C<sub>3</sub>Ga<sub>4</sub> [R-3m, rhombohedral], (0001) face; ML-r2SCAN+rVV10; ionization potential (IP): 4.12 eV
La5NiZn2 [Pbam]; ML-r²SCAN; unscreened plasma frequency: 2.21 eV
amorphous As31Sb6S57Se6; ML-r2SCAN+D3 (remark: a learned potential made the glass); energy of formation: -0.06 eV atom⁻¹
non-crystalline Ga<sub>24</sub>Ge<sub>19</sub>Se<sub>57</sub>; ML-r2SCAN+rVV10 (remark: a learned potential made the glass); formation energy E<sub>f</sub>: -0.40 eV atom⁻¹
In0.75Ga0.25As0.4375P0.5625/In0.875Ga0.125As0.6875P0.3125 on InP(110); ML-HSE06 with spin–orbit coupling (remark: this method failed a lab check); ΔE<sub>c</sub> (second layer relative to the first layer): -0.10 eV
junction between ZnSeTe (Te content 56.25%) and In<sub>0.8125</sub>Ga<sub>0.1875</sub>As<sub>0.25</sub>P<sub>0.75</sub> grown on InP(110); ML-HSE06 with spin–orbit coupling (remark: this method failed a lab check); ΔE<sub>c</sub> (second layer relative to the first layer): -0.72 eV
F<sub>2</sub>Mg [P4<sub>2</sub>/mnm, tetragonal], Ga replacing Mg (GaMg); ML-HSE06 (remark: further charges may be stable); (1+/0) defect level above the top of the valence band: 7.49 eV
BiPb<sub>15</sub>Se<sub>16</sub> [Im-3m, cubic]; ML-r2SCAN+rVV10; unscreened plasma frequency: 1.94 eV